Estimates, from a fitted model

compound | ML-estimated band gap [eV]
Ca2SiTiGe2O10: 3.81
Ba3Cu2Ga2S2O5: 2.49
AgSi0.9Al0.1S2: 2.97
Ba2Sb2Se3O2 [P2_1/c, #14]: 1.82
aluminum indium nitride (Al0.9In0.1N): 4.96
strontium hafnium oxide (Sr2HfO4) [I4/mmm, #139]: 5.43
Ga0.3Sb1.7Se0.3: 0.57
CuBi(PO3)2: 2.36